Estimates, from a fitted model

# ML-estimated C11 [GPa]; ML-estimated Debye temperature θ_D [kelvin]
Mn<sub>2</sub>Te<sub>4</sub>Rh<sub>5</sub>: 159, 224
CeGeGa<sub>5</sub>: 120, 277
Ca-Eu compound Ca<sub>0.95</sub>Eu<sub>0.05</sub>: 26.9, 215
P<sub>2</sub>O (Pa-3, cubic): 42.0, 296
RbSr3Au6F25: 36.8, 171
Sn<sub>2</sub>Ge (tin germanide): 83, 241
Ta-W compound Ta<sub>0.5</sub>W<sub>0.5</sub>: 372, 297
Cr-Fe compound Cr<sub>0.9</sub>Fe<sub>0.1</sub>: 343, 571